However they are worded, all statements below give machine-learned estimates of the named method's results, not calculations or measurements. Some random noise has been added.

The predicted binding energy of the complex (positive means attraction) for neutral pair from neutral constituents for a defect pair of Ca on the Al site and Bi on the Al site in AlAs, using ML-estimated HSE06 hybrid DFT, is 1.6 eV.
ML-estimated HSE06 hybrid DFT puts the binding energy (energy cost of separating the pair) for neutral defects for a nearest-neighbor Au_i–S_i pair in 2H-WS2 at 0.73 eV.
The defect-pair binding energy (all species neutral, positive for attraction) for a defect pair in WS2 monolayer with the As_W substitutional defect next to the Br_S substitutional defect, according to ML-estimated HSE06 hybrid DFT, is 3.0 eV.
As for a nitrogen substitutional on phosphorus next to interstitial manganese (N(P)–Mnᵢ) in 3C-gallium monophosphide, the pairing energy (neutral defects, energy cost of separating the pair) with ML-estimated HSE06 hybrid DFT comes out at 1.0 eV.
The complex binding energy for neutral pair from neutral constituents (isolated defects minus complex) obtained with ML-estimated HSE06 hybrid DFT for a Ti interstitial defect complexed with a Li interstitial defect (Ti_i–Li_i) in zircon (ZrSiO4) is about 0.0 eV.
According to ML-estimated HSE06 hybrid DFT, the binding energy (neutral defects, positive if bound) for the H–Ni complex (H_{O}–Ni_{i}) in wurtzite BeO equals 5.7 eV.
Note that the ML-estimated HSE06 hybrid DFT pair binding energy (neutral pair from neutral constituents, > 0 is attractive) for the Cd–C complex (Cd_Zr–C_i) in HZO (Pc, No. 7, compositionally ordered alloy) is 3.0 eV.
Turning to a complex of a Br-on-O substitution and a S-on-O substitution in tetragonal SrTiO$_3$ (I4/mcm), the ML-estimated HSE06 hybrid DFT pair binding energy (neutral pair from neutral constituents, energy released on pairing) amounts to -0.2 eV.
The ML-estimated HSE06 hybrid DFT value of the defect-pair binding energy for a pair of adjacent defects in MoS2 monolayer comprising Si occupying one S site and the Te_S substitutional defect (remark: all defects neutral) is 0.24 eV.
ML-estimated HSE06 hybrid DFT pairing energy (positive means attraction) for neutral pair from neutral constituents for a pair made of a substitutional Bi impurity at the O site and Cl at an interstitial site (Bi_O–Clᵢ) in wurtzite beryllia (P6₃mc): 0.8 eV.
